Machine-learning estimates, not calculations

When Co migration by the interstitial mechanism in Al2O3 (space group R-3c) (corundum, charge 0) is calculated with ML-predicted r2SCAN meta-GGA, the migration barrier is 1.74 eV.
When P on O's site next to interstitial Li in β-Ga2O3 (space group C2/m) is calculated with ML-estimated HSE06 hybrid DFT, the E$_{bind}$ for E$_F$ at midgap (positive = bound) is -0.07 eV.